According to ML-r²SCAN+rVV10 with HSE06 band edges, the rhodium(100)/monolayer tungsten disulfide junction (remark: this method failed a lab check) has a barrier height Φ_Bn of 0.96 eV.
At the ML-r²SCAN+rVV10 with HSE06 band edges level, monolayer SnSe2 on PtTe (remark: this method failed a lab check) shows a barrier height Φ_Bn of 0.17 eV.
According to ML-r²SCAN+rVV10 with HSE06 band edges, the iridium(111)/monolayer zirconium trisulfide junction (remark: this method failed a lab check) has a barrier height Φ_Bn of 0.26 eV.
According to ML-r²SCAN+rVV10 with HSE06 band edges, monolayer GeS on Pb(100) (remark: this method failed a lab check) has a barrier height Φ_Bn of 0.88 eV.
According to ML-r²SCAN+rVV10 with HSE06 band edges, the thallium(10-10)/monolayer tin disulfide junction (remark: this method failed a lab check) has a barrier height Φ_Bn of 0.16 eV.
According to ML-r²SCAN+rVV10 with HSE06 band edges, the cadmium(0001)/monolayer tin disulfide junction (remark: this method failed a lab check) has a barrier height Φ_Bn of 0.12 eV.
According to ML-r²SCAN+rVV10 with HSE06 band edges, the silver(111)/monolayer tungsten diselenide junction (remark: this method failed a lab check) has a barrier height Φ_Bn of 0.53 eV.
According to ML-r²SCAN+rVV10 with HSE06 band edges, the zirconium silicon sulfide/monolayer zirconium nitride chloride junction (remark: this method failed a lab check) has a barrier height Φ_Bn of 0.34 eV.
At the ML-r²SCAN+rVV10 with HSE06 band edges level, the hafnium nitride (100)/monolayer germanium selenide junction (remark: this method failed a lab check) shows a barrier height Φ_Bn of 0.42 eV.
According to ML-r²SCAN+rVV10 with HSE06 band edges, monolayer BiOBr on Ta2Se (remark: this method failed a lab check) has a barrier height Φ_Bn of -0.41 eV.
According to ML-r²SCAN+rVV10 with HSE06 band edges, monolayer SnO on RuAl(110) (remark: this method failed a lab check) has a barrier height Φ_Bn of 1.87 eV.
According to ML-r²SCAN+rVV10 with HSE06 band edges, the rhenium(10-10)/monolayer gallium selenide junction (remark: this method failed a lab check) has a barrier height Φ_Bn of 1.12 eV.